## HgOF (P3m1)
ML-r2SCAN+U+rVV10 results
hole effective mass mp*: 2.3 m_0

## monoclinic calcium thorium zirconium nitride (Ca2ThZrN4) (Pc, monoclinic)
ML-r2SCAN results
incompressibility: 127 GPa

## triclinic TaZn3FeHgO8 (P-1, triclinic)
ML-r2SCAN+U results
remark: without LO-TO splitting
highest Γ-point phonon frequency: 769 cm^-1

## triclinic Ni4O(PO4)2 (P-1, triclinic), neutral O monovacancy (V_O), O-rich conditions
ML-r2SCAN+U results
defect formation enthalpy ΔHf: 4.4 eV

## (216)-oriented tetragonal Zr-Pd-Be compound ZrPd5Be surface (P4/mmm, tetragonal)
ML-r2SCAN results
work function: 4.5 eV

## monoclinic GaGe2PTe6 (P21, monoclinic)
ML-r2SCAN+rVV10 results
predicted energy band gap: 0.6 eV

## rhombohedral Bi (elemental bismuth) (R-3m, rhombohedral), dilute In dopant
ML-r2SCAN+rVV10 results
ΔH_sol (elemental solute reference): 0.3 eV

## amorphous La70Al20Y10 oxide
ML-r2SCAN with HSE06's shift results
remark: a learned potential made the glass; this method failed a lab check
predicted optical band gap Eg from the Tauc plot: 5.2 eV

## Ba3Be gate on a-ZrO2
ML-r2SCAN results
remark: a learned potential made the glass; this method failed a lab check
effective work function: 3.5 eV

## MgMoPd6 (P4/mmm), (111) surface
ML-RPBE results
ΔE_H (RPBE): -0.5 eV

## orthorhombic Mn9Co7GeO19 (Pna21, orthorhombic)
ML-r2SCAN+U and HSE06 results
optical dielectric constant: 4.4

## orthorhombic Rb2CaIBr3 (Pcca, orthorhombic)
ML-HSE06 results
predicted energy band gap: 5.2 eV

## (001)-oriented tetragonal Ni-Pd compound NiPd surface (P4/nmm, tetragonal)
ML-RPBE results
DFT-RPBE COOH adsorption energy: -0.2 eV

## Cu3Sn (Cmcm), Cu and Sn on each other's sites, charge: 0
ML-r2SCAN results
formation energy of a pair of neighbouring anti-site defects: 1.1 eV

## triclinic Li30Hf5Zr6Ti4N30 (P-1, triclinic)
ML-HSE06 results
predicted energy band gap: 2.6 eV

## MgGa2TiO6 (R3)
ML-HSE06 results
predicted energy band gap: 5.1 eV

## (001)-oriented triclinic Cs6CaV2As4S17 surface (P-1, triclinic), from the bulk band edges
ML-HSE06 results
ionisation energy: 5.2 eV

## tetragonal Si13SnGe5 (I4, tetragonal)
ML-HSE06 results
predicted energy band gap: 0.9 eV

## Si0.5Ge0.4375Sn0.0625/Si0.21875Ge0.78125 on Si0.75Ge0.25(110)
ML-HSE06 + spin-orbit coupling results
remark: this method failed a lab check
ΔEc (Si0.21875Ge0.78125 relative to Si0.5Ge0.4375Sn0.0625): 0.1 eV

## amorphous SiO2/HfO2 with an oxide layer of 50% Ta and 50% Li, at 3.6×10¹⁴ cations/cm²
ML-r2SCAN results
remark: a learned potential made the glass; this method failed a lab check; the HfO2 is largely crystalline
Vth change: -0.64 V

## amorphous Zr–Si–O–N (19.2 at.% Zr, 15.7 at.% Si, 55.3 at.% O and 9.8 at.% N)
ML-r2SCAN+rVV10 results
remark: a learned potential made the glass
ρ: 4.2 g/cm3

## triclinic C7H9NO2S (P1, triclinic)
ML-r2SCAN0 results
remark: without LO-TO splitting
highest Γ-point phonon frequency: 3219 cm^-1

## titanium nitride (001)–Sn-ended titanium tin carbide (0001) interface
ML-r2SCAN+rVV10 results
remark: this method failed a lab check
interfacial work of separation: 1.4 J m-2

## amorphous Hf–Si–O–N (31.2 at.% Hf, 7.3 at.% Si, 30.8 at.% O and 30.8 at.% N)
ML-r2SCAN with HSE06's shift results
remark: a learned potential made the glass; this method failed a lab check
predicted optical band gap Eg from the Tauc plot: 3.5 eV

## In0.25Al0.75As/In0.875Al0.125As on InAs(001)
ML-HSE06 + spin-orbit coupling results
remark: this method failed a lab check
ΔEc (In0.875Al0.125As relative to In0.25Al0.75As): -0.8 eV

## TaVGe9Mo2As6 (P4/mmm), (103) surface
ML-r2SCAN results
work function: 4.6 eV

## MgS0.25Se0.75/AlAs0.75P0.25 on AlAs(001)
ML-HSE06 + spin-orbit coupling results
remark: this method failed a lab check
ΔEc (AlAs0.75P0.25 relative to MgS0.25Se0.75): -0.2 eV

## (301)-oriented tetragonal Sm-Au-Hg compound Sm2Au2Hg surface (P4/mbm, tetragonal)
ML-r2SCAN results
surface energy σ: 1.0 J m-2

## Ca2Y2CuAu3In4 (P-3m1)
ML-r2SCAN results
heat of formation: -0.7 eV atom⁻¹

## amorphous Si–Sc–La–O (21.1 at.% Si, 8.2 at.% Sc, 6.4 at.% La and 64.2 at.% O)
ML-r2SCAN results
remark: a learned potential made the glass
static relative permittivity εr: 10

## crystalline vanadium carbide gate on a-HfSiO4
ML-r2SCAN results
remark: a learned potential made the glass; this method failed a lab check
effective work function: 4.8 eV

## cubic Ir (iridium) (Fm-3m, cubic), dilute Nb dopant
ML-r2SCAN results
ΔH_sol (elemental solute reference): -2.2 eV